Approximate values from a learned model for possibly hypothetical materials (not simulated directly).

| crystal | space group | system | method | result |
|---|---|---|---|---|
| CuAuGa₂O₄ | P6̄m2 | - | ML-r²SCAN shifted to the HSE06 gap | α_dir(589 nm) 0.0 per μm |
| barium selenate (BaSeO₄) | Cmce | neutral vacant barium site, Ba-rich limit | ML-r2SCAN | defect formation energy without geometry optimisation 13.1 eV |